Surrogate-model predictions

We ran ML-r2SCAN+rVV10 on Ag(110) [Fm-3m] grown on CdBr2(0001) [P6_3mc] [4H polytype] (remark: this method failed a lab check: work of separation) and found that its ideal work of separation (W_sep) is 0.42 J m-2.
When Fm-3m Cs2GeF6(110) on I-42d AgGaSe2(101) is calculated with ML-r2SCAN+rVV10, the ideal work of separation (W_sep) is 0.22 J m-2.
When Na2PtO2(010) [Immm] grown on ZrS2(0001) [P-3m1] is calculated with ML-r2SCAN+rVV10, the ideal work of separation (W_sep) is 0.7 J m-2.
When TiSi2(010) [Fddd] grown on NbN(10-11) [P-6m2] is calculated with ML-r2SCAN+rVV10, the ideal work of separation (W_sep) is 3.07 J m-2.